# Neural-network predictions for real and hypothetical materials (not simulated directly)

crystal & symmetry & system & theory & remark & result \\
\hline
GaAl3P4 & P-43m & Cd on Al's site & an ML model of the study of a defect (r2SCAN, against HSE06's band edges) & further charges may be stable & defect formation energy at mid-gap under the most favorable growth conditions 0.7 eV \\
Sr3Ga2P4 & C2/c & point defect Li_Sr, at the defect's most favorable μ limit & ML-r2SCAN with HSE06 band edges & further charges may be stable & energy of defect formation with the Fermi level at the gap centre 0.5 eV \\
NaMn2O4 & P-1 & Na vacancy, in the growth that favours it most & ML-r2SCAN with HSE06 band edges & further charges may be stable & energy of defect formation with the Fermi level at the gap centre 0.7 eV \\
YSi9O2 & P-3m1 & point defect Be_i & an ML model of the study of a defect (r2SCAN+rVV10, against HSE06's band edges) & further charges may be stable & defect formation energy at mid-gap under the most favorable growth conditions 2.0 eV \\